# Neural-network predictions (not first-principles results)

According to ML-r2SCAN with HSE06 band edges, Zr2Ni on c-BN(110) (remark: this method failed a lab check) has a Schottky barrier Φn of 3.19 eV. At the ML-r2SCAN with HSE06 band edges level, a Be/CdSe (10-10) stack (remark: this method failed a lab check) shows a Schottky barrier Φn of -0.31 eV. At the ML-r2SCAN with HSE06 band edges level, a LaIr2/Si (001) stack, with Sb segregated at the interface (remark: this method failed a lab check) shows a Schottky barrier Φn of 0.44 eV. According to ML-r2SCAN with HSE06 band edges, PtSn2 on AlN(10-10) (remark: this method failed a lab check) has a Schottky barrier Φn of 2.86 eV.